Machine-learning estimates, not calculations

film of LaCuOS(102) (P4/nmm) on InP(110) (F-43m) by ML-estimated r²SCAN+rVV10 -> work of separation 0.85 J/m²
film of MgAg(100) (Pm-3m) on Tb(10-11) (P6<sub>3</sub>/mmc) by ML-estimated r²SCAN+rVV10 -> work of separation 2.33 J/m²
I4/mcm V5Si3(101) on P4/mbm Nb3B2(111) by ML-estimated r²SCAN+rVV10 -> work of separation 4.9 J/m²
film of Pd<sub>16</sub>S<sub>7</sub>(110) (I-43m) on Ru<sub>2</sub>B<sub>3</sub>(10-10) (P6<sub>3</sub>/mmc) by ML-estimated r²SCAN+rVV10 -> work of separation 3.31 J/m²